Surrogate-model predictions for possibly hypothetical materials

We ran ML-r2SCAN meta-GGA on TiN on GaAs(110) and found that its specific interfacial energy is 1.87 J m⁻².